Estimated by a model fitted to DFT

formula; space group; case; method; remark; result
zinc-blende ZnS; -; defect pair of tin replacing zinc and a missing sulfur atom; ML-HSE06; shallow levels aren't counted; (0/2+) CTL above the VBM 1.88 eV
3C-carborundum; F-43m; manganese–vacancy pair moving on the silicon sublattice, doubly positive; surrogate HSE06; -; migration barrier 6.16 eV
monoclinic hafnium dioxide; -; defect pair of bromine replacing oxygen and strontium replacing hafnium; ML-estimated HSE06; shallow levels aren't counted; (+/3+) CTL above the VBM 0.7 eV
wurtzite GaN; P63mc; Si on Ga's site next to interstitial K; ML-predicted HSE06; -; association energy (isolated defects minus complex) for Si_Ga^{+} + K_i^{+} ⇌ (Si_Ga-K_i)^{2+} -0.46 eV
molybdenite (molybdenum(IV) sulfide); P63/mmc; defect pair of beryllium replacing molybdenum and a missing molybdenum atom; estimated HSE06; shallow levels aren't counted; (3−/2−) CTL above the VBM 1.24 eV
C-type scandium(III) oxide; -; defect pair of strontium replacing scandium and a missing oxygen atom; ML-predicted HSE06; -; association energy (isolated defects minus complex) for Fermi energy at the conduction band edge -0.07 eV
beta-gallia; -; defect pair of lithium replacing gallium and silicon replacing oxygen; estimated HSE06; -; association energy (isolated defects minus complex) for neutral pair from neutral constituents 4.67 eV
monoclinic zirconium oxide; P21/c; defect pair of barium replacing zirconium and strontium replacing zirconium; ML-predicted HSE06; -; association energy (isolated defects minus complex) for Fermi energy at the conduction band edge -0.33 eV
orthorhombic nickel monosilicide; Pnma; antimony–vacancy pair moving on the nickel sublattice; ML-predicted r²SCAN; -; migration barrier 2.38 eV
β-trisilicon tetranitride; P63/m; defect pair of beryllium replacing silicon and rhenium replacing silicon; ML-predicted HSE06; shallow levels aren't counted; (2−/−) CTL above the VBM 4.09 eV
diamond cubic elemental silicon; Fd-3m; defect pair of a substitutional bismuth impurity and the chromium interstitial; ML-estimated HSE06; -; association energy (isolated defects minus complex) for Fermi energy at mid-gap -0.27 eV
ZrSiO4 (zirconium orthosilicate); I41/amd; defect pair of nickel replacing silicon and tungsten replacing silicon; surrogate HSE06; shallow levels aren't counted; (3−/2−) CTL below the CBM 0.17 eV